Estimates, from a fitted model

Exercise 4. Use the fact that the ML-estimated coefficient of thermal conductivity of Ca3Mg3HgGe3O13 is 0.0134 W/(cm K).
Exercise 4. Use the fact that the ML-estimated coefficient of thermal conductivity of Ge3Cl2 is 0.0162 W/(cm K).
Exercise 4. Use the fact that the ML-estimated coefficient of thermal conductivity of SrBeSnH2O5 is 0.0398 W/(cm K).
Exercise 4. Use the fact that the ML-estimated coefficient of thermal conductivity of KEuH3 is 0.0345 W/(cm K).
Exercise 4. Use the fact that the ML-estimated coefficient of thermal conductivity of NaTaS3 is 0.0113 W/(cm K).
Exercise 4. Use the fact that the ML-estimated coefficient of thermal conductivity of B0.3Au0.7 is 0.267 W/(cm K).